Output of a DFT surrogate for real and hypothetical materials:

crystal, space group, functional, ionization potential [eV]
(101) Mg₂NpRb₃S₆ surface, C2/m, ML-r²SCAN+rVV10, 4.0